Surrogate-model predictions

tetragonal Sn(101) on a D03 LaMg$_{3}$(110) substrate was studied in ML-estimated r2SCAN+rVV10, where its ideal work of separation equals 1.8 J m⁻².
Pt(001)/Ta$_{2}$Si(112) was studied in ML-estimated r2SCAN+rVV10 (remark: this method has passed no lab check, and failed one on pairs that react), where its ideal work of separation equals 5.1 J m⁻².
P63/mmc WSe2(0001) on Pmc21 InGaN2(010) [wurtzite (10-10)] was studied in ML-estimated r2SCAN+rVV10, where its ideal work of separation equals 0.7 J m⁻².
Within ML-estimated r2SCAN+rVV10, AlB2-type ThNi$_{2}$(10$\bar{1}$0) on a tetragonal ZnSiAs$_{2}$(110) substrate (remark: this method failed a lab check: work of separation) is found to have an ideal work of separation of 3.3 J m⁻².
orthorhombic NiGe(101) on an antifluorite Ir$_{2}$P(111) substrate was studied in ML-estimated r2SCAN+rVV10, where its ideal work of separation equals 3.3 J m⁻².
tetragonal CdZnTe$_{2}$(112) [zincblende (110)] on a tetragonal GeO$_{2}$(110) substrate was studied in ML-estimated r2SCAN+rVV10, where its ideal work of separation equals 0.8 J m⁻².
Pm-3n Nb3Ge(100) on P6/mmm YSi2(10-11) was studied in ML-estimated r2SCAN+rVV10, where its ideal work of separation equals 3 J m⁻².
Pnma MgB4(101) on F-43m HfPdSn(100) was studied in ML-estimated r2SCAN+rVV10, where its ideal work of separation equals 2 J m⁻².
Within ML-estimated r2SCAN+rVV10, Pm-3m YZn(100) on Fm-3m HoAs(100) is found to have an ideal work of separation of 1.9 J m⁻².
hexagonal Tc(10$\bar{1}$1) on a cubic VN(100) substrate was studied in ML-estimated r2SCAN+rVV10, where its ideal work of separation equals 3.2 J m⁻².
fcc Ag(111) on a tetragonal Ba$_{3}$SiO$_{5}$(110) substrate was studied in ML-estimated r2SCAN+rVV10 (remark: this method failed a lab check: work of separation), where its ideal work of separation equals 0.8 J m⁻².
Within ML-estimated r2SCAN+rVV10, P-31m SrSb2O6(10-12) on Pm-3m K3OI(100) is found to have an ideal work of separation of 1.7 J m⁻².
I41/amd Sn(101) on Pm-3m Ni3Si(100) was studied in ML-estimated r2SCAN+rVV10, where its ideal work of separation equals 3.5 J m⁻².
tetragonal HfH$_{2}$(112) on an orthorhombic KAuO$_{2}$(011) substrate was studied in ML-estimated r2SCAN+rVV10 (remark: this method failed a lab check: work of separation), where its ideal work of separation equals 2.2 J m⁻².
Within ML-estimated r2SCAN+rVV10, Im-3m Ta(110) on P21/m HfTe3(001) is found to have an ideal work of separation of 2.1 J m⁻².
monoclinic TaSb$_{2}$(10$\bar{1}$) on a body-centered tetragonal In(110) substrate was studied in ML-estimated r2SCAN+rVV10, where its ideal work of separation equals 1 J m⁻².
Within ML-estimated r2SCAN+rVV10, Fd-3m YNi2(111) on F-43m HfPdSn(110) (remark: this method failed a lab check: work of separation) is found to have an ideal work of separation of 3.1 J m⁻².
rhombohedral HgIn(11$\bar{2}$0) on a fcc Cu(100) substrate was studied in ML-estimated r2SCAN+rVV10, where its ideal work of separation equals 2.1 J m⁻².
I4/mcm Mo5Ge3(100) on Fm-3m ThN(100) was studied in ML-estimated r2SCAN+rVV10, where its ideal work of separation equals 2.6 J m⁻².
hexagonal Ti$_{5}$Si$_{3}$(0001) on a hexagonal Pt$_{2}$B(0001) substrate was studied in ML-estimated r2SCAN+rVV10, where its ideal work of separation equals 4.4 J m⁻².
Within ML-estimated r2SCAN+rVV10, R-3c LaCuO3(10-14) on F-43m GaN(110) (remark: this method failed a lab check: work of separation) is found to have an ideal work of separation of 2.3 J m⁻².
Within ML-estimated r2SCAN+rVV10, cubic Ir(111) on a rhombohedral AlF$_{3}$(10$\bar{1}$1) substrate (remark: this method failed a lab check: work of separation) is found to have an ideal work of separation of 0.6 J m⁻².
Within ML-estimated r2SCAN+rVV10, bcc V(110) on a cubic Ir(111) substrate is found to have an ideal work of separation of 6.7 J m⁻².
Within ML-estimated r2SCAN+rVV10, monoclinic Nb$_{2}$Se(100) on a rhombohedral Ti$_{5}$Al$_{2}$C$_{3}$(0001) substrate is found to have an ideal work of separation of 3.1 J m⁻².